## SrIn5Al (space group P4/mmm, tetragonal)
ML-r²SCAN results
rms Fermi velocity: 10.2 ×10⁵ m/s

## Mg2O4GeSb3 (space group P-4m2, tetragonal)
ML-r²SCAN results
rms Fermi velocity: 9.9 ×10⁵ m/s

## RuAlZn (space group I4mm, tetragonal)
ML-r²SCAN results
rms Fermi velocity: 4.91 ×10⁵ m/s

## Sc15Ge4 (space group I-43d, cubic)
ML-r²SCAN results
rms Fermi velocity: 1.25 ×10⁵ m/s

## Ca3Mg8 (space group Im-3m, cubic)
ML-r²SCAN results
rms Fermi velocity: 5.82 ×10⁵ m/s

## YEuCr2Si2C (space group Cm, monoclinic)
ML-r²SCAN results
rms Fermi velocity: 1.70 ×10⁵ m/s

## Ag5Mn2 (space group C2/c, monoclinic)
ML-r²SCAN results
rms Fermi velocity: 6.19 ×10⁵ m/s

## Nb2Zn4PtAu9 (space group P-3m1, trigonal)
ML-r²SCAN results
rms Fermi velocity: 5.14 ×10⁵ m/s

## Pd8Au2Ge (space group C2/m, monoclinic)
ML-r²SCAN results
rms Fermi velocity: 3.75 ×10⁵ m/s

## La2Er5Si6Rh2C (space group P1, triclinic)
ML-r²SCAN results
rms Fermi velocity: 2.63 ×10⁵ m/s

## Pd3MoTc (space group C2/m, monoclinic)
ML-r²SCAN results
rms Fermi velocity: 3.43 ×10⁵ m/s

## TiZn14Ni4Mo2 (space group P31m, trigonal)
ML-r²SCAN results
rms Fermi velocity: 2.97 ×10⁵ m/s